# Output of a DFT surrogate for real and hypothetical materials (not first-principles results)

| crystal | symmetry | case | method | remark | result |
|---|---|---|---|---|---|
| InGaTe₃ (indium gallium telluride) | P2₁/c, no. 14 | - | ML-r2SCAN | - | electronic contribution to the dielectric constant 9.0 |
| OsSr₃As₅O₁₈ | P3m1, no. 156 | at 300 kelvin | ML-r2SCAN+U | - | isotope-pure lattice thermal conductivity (LTC) 1.34 W/m·K |
| Zn0.125Cd0.625Mg0.25Te/GaSb on InSb(110) | - | - | ML-HSE06 with spin–orbit coupling | this method failed a lab check | conduction band offset (second layer relative to the first layer) -0.80 eV |
| intermetallic Sc₅ZrZn₃ | P6₃/mcm, no. 193 | - | ML-r2SCAN | - | ħω_p 2.12 eV |